ZnGd₂O₄ (Pccn) | ML-DFT (r2SCAN) (remark: without LO-TO splitting) | highest Γ-point phonon frequency 677 cm⁻¹
NaLi₂SbTe₃ (P1) | ML-r2SCAN+rVV10 (remark: without LO-TO splitting) | highest Γ-point phonon frequency 303 cm⁻¹
ZnAs₂Cl₂ (P-3m1) | ML-DFT (r2SCAN) (remark: without LO-TO splitting) | highest Γ-point phonon frequency 311 cm⁻¹
RaSi₂P₂ (P4₂mc) | ML-DFT (r2SCAN) (remark: without LO-TO splitting) | highest Γ-point phonon frequency 490 cm⁻¹